Estimates for ideal, clean interfaces

kesterite-type Cu2ZnGeTe4(100)/cubic CdS(110) was studied in ML-estimated r2SCAN+rVV10, where its work of separation per unit area equals 0.46 J/m².
Within ML-estimated r2SCAN+rVV10, I4/mcm Ta2Si(112) on P4/mmm NbIr(100) is found to have a work of separation per unit area of 5.24 J/m².
cubic RuAl(111)/L12 ThRh3(111) was studied in ML-estimated r2SCAN+rVV10, where its work of separation per unit area equals 3.93 J/m².
Within ML-estimated r2SCAN+rVV10, cubic CoSi2(110)/tetragonal Zr2Si(101) is found to have a work of separation per unit area of 3.45 J/m².
trigonal Ni2In3(01-11)/cubic LaZn(111) was studied in ML-estimated r2SCAN+rVV10, where its work of separation per unit area equals 2.25 J/m².
tetragonal Ni3P(110)/CrSi2-type TaGe2(0001) was studied in ML-estimated r2SCAN+rVV10, where its work of separation per unit area equals 2.81 J/m².
Within ML-estimated r2SCAN+rVV10, Mg(0001) on a NaCl(001) substrate (remark: this method failed a lab check: a work of adhesion's change between two substrates) is found to have an interface separation energy of 0.2 J/m².
Within ML-estimated r2SCAN+rVV10, Os(0001) on a polar orthorhombic hafnia-structured HfO2(110) substrate (remark: this method failed a lab check: a work of adhesion's change between two substrates) is found to have an interface separation energy of 1.93 J/m².
cubic SrMg(110)/CrSi2-type TaGe2(0001) was studied in ML-estimated r2SCAN+rVV10, where its work of separation per unit area equals 1.89 J/m².
Within ML-estimated r2SCAN+rVV10, CuAu-I-type MnPt(110)/trigonal AgScSe2(10-14) (remark: this method failed a lab check: work of separation) is found to have a work of separation per unit area of 1.64 J/m².
Within ML-estimated r2SCAN+rVV10, orthorhombic Cr3C2(001)/tetragonal MoSi2(110) is found to have a work of separation per unit area of 4.47 J/m².
C2/m Nb6C5(110) on I-42d AgInSe2(101) was studied in ML-estimated r2SCAN+rVV10 (remark: this method failed a lab check: work of separation), where its work of separation per unit area equals 2.25 J/m².
I-42m Zr3GeO8(103) on I4/mmm Ba4As2O(101) was studied in ML-estimated r2SCAN+rVV10, where its work of separation per unit area equals 1.93 J/m².
Within ML-estimated r2SCAN+rVV10, trigonal Ta2C(01-11)/orthorhombic TiSi(110) is found to have a work of separation per unit area of 3.15 J/m².
Within ML-estimated r2SCAN+rVV10, cubic LaPd3(110)/orthorhombic In4Se3(010) (remark: this method failed a lab check: work of separation) is found to have a work of separation per unit area of 1.41 J/m².
wurtzite-stannite Cu2ZnSiS4(010)/rhombohedral KPrS2(0001) was studied in ML-estimated r2SCAN+rVV10, where its work of separation per unit area equals 0.27 J/m².